We used a machine-learned model to estimate what the named method would give for every value below; these are not calculations or measurements. Some random noise has been added.

Turning to La occupying one Ge site in the first coordination shell of substitutional Nb in Ge (Fd-3m) (remark: all defects neutral), the ML-estimated HSE06 defect-defect binding energy amounts to 2.8 eV.
Within the ML-estimated HSE06 approximation, the interstitial detachment energy (cost of moving the added interstitial far from the cluster, all species neutral) for one Ru atom in an interstitial position bound to a vacancy decorated with four Zn on adjacent substitutional sites in Ge takes the value 2.4 eV.
The ML-estimated HSE06 functional places the incremental interstitial binding energy for a single Hf interstitial held at a vacancy with four Si on neighbouring lattice sites in Ge (remark: all defects neutral) at about 3.57 eV.
For Nb occupying one Ge site and Sc at a site normally held by Ge in adjacent positions in the SiGe (F-43m) lattice, ML-estimated HSE06 gives the binding energy (drop in energy from two distant neutral defects to one neutral pair) as 1.48 eV.
With the ML-estimated HSE06 functional, the binding energy (separated minus paired, all defects neutral) for the nearest-neighbour pair of a single Be atom replacing Ge and interstitial Sc in SiGe, ordered as zinc blende (the real alloy is random) works out to 2.1 eV.
Within the ML-estimated HSE06 approximation, the neutral complex binding energy for Na occupying one Ge site with the Cu_i defect as its nearest neighbour in SiGe, ordered as zinc blende (the real alloy is random) takes the value 2.56 eV.
Note that the ML-estimated HSE06 neutral binding energy (referenced to the two isolated neutral defects, positive if pairing is favoured) for a vacancy left by a missing Si atom next to Ag on the Ge sublattice in SiGe, ordered as zinc blende (the real alloy is random) is 2.1 eV.
When the La_Ge substitutional defect and As on a host lattice site side by side in Ge (remark: all defects neutral) is treated with ML-estimated HSE06, the pair binding energy is 1.4 eV.
Going by ML-estimated HSE06, the pair binding strength (energy by which the neutral pair lies below its separate neutral constituents) for a pair of adjacent defects in Si comprising the O-on-Si substitution and one Al atom in an interstitial position should be 3.7 eV.
The predicted total association energy (energy released when the vacancy and all dopants come together, all species neutral) for the As3SbV cluster in germanium, using ML-estimated HSE06, is 5.9 eV.
Using ML-estimated HSE06, we find that the pair stabilization energy (energy saved by combining two neutral defects into a neutral complex) for the nearest-neighbour configuration of interstitial Nb and the Nb-on-Ge substitution in SiGe, ordered as zinc blende (the real alloy is random) is about 1.7 eV.
Property: incremental binding energy (separate cluster and interstitial minus the combined complex, all neutral); system: Ge (Fd-3m) containing the C_i defect attached to a cluster of three Bi substituted next to a vacancy; ML-estimated HSE06 value: 1.3 eV.
Note on the Pt_i defect bound to the vacancy-centred SV cluster in Ge: incremental binding energy (separate cluster and interstitial minus the combined complex, all neutral) with ML-estimated HSE06 is 3.81 eV.
Evaluating the binding energy (energy released when two neutral defects form a neutral pair) for a complex of Ni substituting for Si and one Ca atom in place of a host Ge atom at nearest-neighbour separation in SiGe (F-43m) with ML-estimated HSE06 gives 1.5 eV.
With the ML-estimated HSE06 functional, the total binding energy (fully separated minus clustered, neutral charge states throughout) for the TeNV cluster in silicon works out to 5.3 eV.
